ML-DFT (r2SCAN) gives SrZr₂₀Al₂V₂Ni (R3̄m, no. 166) an abs. cross section per particle volume (small sphere in water, 400–700 nm) of 14.4 μm²/μm³.
ML-DFT (r2SCAN) gives Mn₂VMo₁₀IrN₉ (P31m, no. 157) an abs. cross section per particle volume (small sphere in water, 400–700 nm) of 10.8 μm²/μm³.